Predictions of a model fitted to DFT for real and hypothetical materials (not calculations):

When Zr16Ge8S3O6 (P-3m1) is calculated with ML-r²SCAN, the ωp,min is 1.4 eV.